These notes report only estimates from a machine-learned model of what the named methods would give, not calculations or measurements. Some random noise has been added.

If ML-DFT-HSE06 is used for a pair made of germanium-site beryllium and tantalum in an interstitial position in rutile GeO2 (P42/mnm, No. 136), the resulting binding energy of the complex (isolated defects minus complex) for neutral pair from neutral constituents is 7.3 eV.
Checked the ML-DFT-HSE06 binding energy (positive if they attract) (between neutral defects) for a complex of a Nb atom occupying a Ga lattice site and a Se atom occupying an O lattice site (Nb_Ga–Se_O) in IGZO (No. 10, chemically ordered alloy) and got -1.3 eV.
Modelling the (Al(Si) + S(N)) complex in β-Si₃N₄ (P6₃/m) with ML-DFT-HSE06, one finds that the pairing energy (neutral defects, energy released on pairing) is about 5.40 eV.
Our ML-DFT-HSE06 estimate of the binding energy of the complex (neutral pair from neutral constituents, positive means attraction) for the S interstitial complexed with Fe incorporated on the Hf sublattice in ferroelectric orthorhombic hafnia is 4.0 eV.
In the case of a Ca-for-Zn substitution next to a Li-for-Zn substitution in indium gallium zinc oxide (InGaZnO₄) (P2/m, No. 10, an ordered alloy), the binding energy (positive = bound) for neutral defects from ML-DFT-HSE06 is 0.7 eV.
As for a Fe-on-Si substitution neighboring a B-on-Si substitution in zircon (ZrSiO4), the binding energy (positive if they attract) (between neutral defects) with ML-DFT-HSE06 comes out at 1.2 eV.
